amorphous SiO2/HfO2 with a mixed-oxide dipole layer (75% Ac, 25% Yb) / ML-r2SCAN (remark: a learned potential made the glass; this method failed a lab check; the HfO2 is largely crystalline) / gate threshold voltage shift -0.54 V
amorphous Sb21Si8Te54S17 / ML-r2SCAN+D3 (remark: a learned potential made the glass) / predicted Eg (without band tails) 1.2 eV
C7H5N5 (space group P21/m) / ML-r2SCANh / ε_inf 2.8
ordered CaHf0.5Zr0.5N2 (space group I-4m2) / ML-r2SCAN (remark: without LO-TO splitting) / highest-frequency Γ mode without LO–TO splitting 589 cm⁻¹
TcMnSb2O8 (space group Cmmm), temperature: 300 K / ML-r2SCAN+U / lattice thermal conductivity κ_pure of isotopically pure material 25 W/m-K
K4Br3F (space group P2/c) / ML-r2SCAN+rVV10 / mh* 4 m_e
Ta2SrBa3O9 (space group P-3m1), Ba on the Sr site (Ba_Sr) / ML-r2SCAN with HSE06 band edges (remark: further charges may be stable) / (+/0) charge transition level above the VBM 1.0 eV
Nb(110) [Im-3m]/Ni3Sn4(100) [C2/m] / ML-r2SCAN+rVV10 (remark: this method failed a lab check) / work of separation (WoS) 3.6 J m⁻²